Machine-learning estimates for possibly hypothetical materials (not calculations):

- F₅NaORb₂V (space group #107): ML-r2SCAN+U largest atomic magnetic moment 0.72 Bohr magnetons
- AuFeInSr (space group #216): ML-r2SCAN+rVV10 largest atomic magnetic moment 3.09 Bohr magnetons
- AgFeNaSe₄Y (space group #59): ML-DFT (r2SCAN) largest atomic magnetic moment 3.65 Bohr magnetons
- Ga₂MnZr (space group #123): ML-DFT (r2SCAN) largest atomic magnetic moment 3.62 Bohr magnetons